Estimates for ideal, clean interfaces

crystal	functional	remark	work of separation [J/m²]
tetragonal KrF₂(101)/cubic Li₂S(110) junction	ML-r2SCAN+rVV10	-	1.22
hexagonal PtSn(101̄0)/chalcopyrite MgGeP₂(110) junction	ML-r2SCAN+rVV10	this method failed a lab check: work of separation	1.63
Pnma Cr3C2(001) on Pbam Ru5Si3(010)	ML-r2SCAN+rVV10	-	5.17
cubic RbGeI₃(110)/cubic CuI(110) junction	ML-r2SCAN+rVV10	-	0.24
cubic SrHg(100)/orthorhombic Ir₂Si(010) junction	ML-r2SCAN+rVV10	-	2.64
Fm-3m YP(100) on F-43m ScPdSb(100)	ML-r2SCAN+rVV10	this method failed a lab check: work of separation	1.23
fcc Pd(100)/hexagonal TiSe(101̄0) junction	ML-r2SCAN+rVV10	-	2.67
rhombohedral SrCN₂(112̄0)/trirutile ZnSb₂O₆(101) junction	ML-r2SCAN+rVV10	-	0.93